Estimates, from a fitted model

For each compound: ML-estimated Youngs modulus [GPa]; ML-estimated melting temperature [K]
Ta0.49V0.51C: 494, 3279
Cr0.05V0.95C0.88 (Fm-3m, no. 225): 429, 2748
TbNbTaTiVN5: 372, 2442
Ge3.32In6Ni4.68Pr7: 92, 1299
YbRh3C3: 174, 1652
Tm4.11CoMg0.89: 73, 1119
Cr3Zr2Al3N2: 242, 1893
CaCr2SbBi: 63, 1314
CsMgSb: 31.7, 1189
Ag2S0.97Se0.03: 28.5, 1046
Pt0.85Rh0.15: 190, 1797
Ni0.46Cu0.54: 172, 1302
Cs4Li6H23N11: 33.9, 585
SiH4CN4: 32.4, 607
Al0.8Co6.32W0.748Mo0.132: 263, 1522
Ga7Mn6Ni16: 125, 1325
NbGa2: 204, 1576
Zr4Ge4MoN: 243, 2119
Ti2AgMo2C3: 278, 2166
Fe3.4Ge0.6N0.95: 191, 1283
YNi19: 206, 1658
HfCu2: 138, 1439
HfC0.9215Ge0.0485: 417, 3819
Nd2Fe2Si2C: 160, 1669